A fitted model's guesses for possibly hypothetical materials

ML-r2SCAN run on AlAu2Ti in I4/mmm finished: rms Fermi velocity = 5.16 ×10⁵ m/s
ML-r2SCAN run on Zr3Pd2In in P4/mmm finished: rms Fermi velocity = 4.08 ×10⁵ m/s
ML-r2SCAN run on Pd4Ag3S8 in P42/mnm finished: rms Fermi velocity = 2.68 ×10⁵ m/s
ML-r2SCAN run on Y4Ho4Si8Ir5 in P-1 finished: rms Fermi velocity = 3.00 ×10⁵ m/s
ML-r2SCAN run on Mg6Al23ZnCu14 in Pmmm finished: rms Fermi velocity = 7.78 ×10⁵ m/s
ML-r²SCAN+rVV10 run on PdVSe in F-43m finished: rms Fermi velocity = 2.31 ×10⁵ m/s
ML-r2SCAN run on Ca4In4SiSn in C2/m finished: rms Fermi velocity = 5.17 ×10⁵ m/s
ML-r2SCAN run on SmRuPO in P4/nmm finished: rms Fermi velocity = 5.14 ×10⁵ m/s
ML-r2SCAN run on HfSn2Mo4PdW3 in Pmmm finished: rms Fermi velocity = 4.31 ×10⁵ m/s
ML-r2SCAN run on AlPtCa2Ba in P4/mmm finished: rms Fermi velocity = 4.03 ×10⁵ m/s
ML-r²SCAN+U run on Ba5Ti2Ni3Bi5O20 in I4mm finished: rms Fermi velocity = 3.25 ×10⁵ m/s
ML-r2SCAN run on ScZn2Ir in P4/mmm finished: rms Fermi velocity = 6.67 ×10⁵ m/s
ML-r2SCAN run on PdNiPt2 in P4/mmm finished: rms Fermi velocity = 5.43 ×10⁵ m/s
ML-r2SCAN run on WMo2Ni4Fe8Zr15 in P2/c finished: rms Fermi velocity = 2.15 ×10⁵ m/s
ML-r2SCAN run on Pb2Na13 in P-1 finished: rms Fermi velocity = 4.92 ×10⁵ m/s
ML-r2SCAN run on InGa3Sn4 in R-3m finished: rms Fermi velocity = 12.5 ×10⁵ m/s
ML-r2SCAN run on PtBaP in P213 finished: rms Fermi velocity = 2.68 ×10⁵ m/s
ML-r2SCAN run on Sc4NiRu2Zn in R-3m finished: rms Fermi velocity = 4.80 ×10⁵ m/s
ML-r2SCAN run on PtSi2Cd3 in Imm2 finished: rms Fermi velocity = 7.81 ×10⁵ m/s
ML-r2SCAN run on ZnPt2Cd in Cmmm finished: rms Fermi velocity = 11.6 ×10⁵ m/s
ML-r2SCAN run on CrW3Mn4 in P4/mmm finished: rms Fermi velocity = 3.56 ×10⁵ m/s
ML-r2SCAN run on Rh4Ru6Tc3 in P-6 finished: rms Fermi velocity = 4.34 ×10⁵ m/s
ML-r²SCAN+rVV10 run on LaSnSe in P4/nmm finished: rms Fermi velocity = 6.87 ×10⁵ m/s
ML-r²SCAN+rVV10 run on Hg5OS4 in P3m1 finished: rms Fermi velocity = 2.61 ×10⁵ m/s
ML-r2SCAN run on NiPd3Ba4 in Pmm2 finished: rms Fermi velocity = 3.53 ×10⁵ m/s
ML-r2SCAN run on Ni3InZn2 in Cmcm finished: rms Fermi velocity = 5.52 ×10⁵ m/s
ML-r2SCAN run on MgVCo in Cmmm finished: rms Fermi velocity = 3.29 ×10⁵ m/s
ML-r2SCAN run on Pu3Tm2Si2 in C2/m finished: rms Fermi velocity = 1.36 ×10⁵ m/s
ML-r²SCAN+rVV10 run on Cr2Ti2BCO4 in P3m1 finished: rms Fermi velocity = 2.63 ×10⁵ m/s
ML-r2SCAN run on Au10HfCa in Pmmm finished: rms Fermi velocity = 6.43 ×10⁵ m/s
ML-r2SCAN run on LaSr3Ge8 in P-4m2 finished: rms Fermi velocity = 5.70 ×10⁵ m/s
ML-r²SCAN+rVV10 run on Ni5Sc2La2As5 in P21/c finished: rms Fermi velocity = 2.24 ×10⁵ m/s